Surrogate-model predictions

Task: estimate the surrogate r2SCAN+rVV10 result for R-3m NaYS2(0001) on I-42d CuInSe2(101).
Answer: work of separation 0.4 J/m²

Task: estimate the surrogate r2SCAN+rVV10 result for a film of Pbam Y4C5(010) on P6/mmm SrPd5(10-10).
Answer: work of separation 3.3 J/m²

Q: What does surrogate r2SCAN+rVV10 give for a film of Pm-3m LaMg(110) on P6_3/mmc Ho(10-10)?
A: The work of separation is 1.9 J/m².

Task: estimate the surrogate r2SCAN+rVV10 result for a film of I4/mcm CuAl2(211) on R-3 CaSnO3(0001) (remark: this method failed a lab check: work of separation).
Answer: work of separation 0.9 J/m²

Q: What does surrogate r2SCAN+rVV10 give for a film of Cmcm ScGe2(010) on Im-3m Nb(110)?
A: The work of separation is 4.4 J/m².

Task: estimate the surrogate r2SCAN+rVV10 result for Fddd TiSi2(111) on C2/m Hf2Te(001).
Answer: work of separation 1.4 J/m²

Q: What does surrogate r2SCAN+rVV10 give for a film of I4_1md TaAs(103) on Pnma Pt3Ge2(100)?
A: The work of separation is 2.4 J/m².

Q: What does surrogate r2SCAN+rVV10 give for a film of Fm-3m Ac(111) on Pm-3n Mo3Si(110)?
A: The work of separation is 3 J/m².

Q: What does surrogate r2SCAN+rVV10 give for a film of Pm-3m ScAl3(111) on P6_3mc MoN(11-20)?
A: The work of separation is 3.6 J/m².

Q: What does surrogate r2SCAN+rVV10 give for a film of P4_2/mnm TiO2(101) on P-1 HfZrO4(101) [baddeleyite (-101)]?
A: The work of separation is 1.9 J/m².

Task: estimate the surrogate r2SCAN+rVV10 result for Cu3Au(111) in contact with B-terminated NbB2(0001) (remark: this method has passed no lab check, and failed one on pairs that react).
Answer: work of separation 3.1 J/m²

Q: What does surrogate r2SCAN+rVV10 give for a film of P4/nmm PrOBr(001) on F-43m GaP(110)?
A: The work of separation is 0.2 J/m².